Estimates, from a fitted model

For each compound: ML-estimated average volume per atom [Å³/atom]; ML-estimated thermal conductivity κ [W/(cm K)]; ML-estimated bulk modulus K [GPa]
NbLiSiO5 (Pnma, no. 62) | 11.62, 0.031, 95
HgSrS10Ge4 | 23.8, 0.0066, 32.9
ScLiP2H2O8 | 11.02, 0.026, 55
NaSmO4 | 13.48, 0.020, 65
C2/c Eu3In2P3.98Ti0.02 | 25.6, 0.024, 55
NiH4C6N6 | 12.68, 0.038, 15.8
Nb0.1Ta0.9B4 | 8.28, 0.45, 275
Mo3NbRb7O15 | 18.96, 0.011, 31.6
AlAs3Sn | 23.1, 0.024, 58
PbYb2NaGe2 | 24.7, 0.073, 44.4
GeSbSe | 28.0, 0.023, 26.2
BRu3 | 11.75, 0.18, 307
OsTa | 15.85, 0.37, 292
Mn2H3Ge3Fe3O14 | 10.44, 0.036, 127
HgCeCs3Cl9 | 32.6, 0.0057, 16.0
MnBa2Ge2S6O | 25.2, 0.011, 45.4